Estimated by a model fitted to DFT

Formula	Theory	Work of separation W_sep [J/m²]
P42/mnm TaO2(100)/Pm-3m TiIr3(111) interface	ML-r²SCAN+rVV10	3.06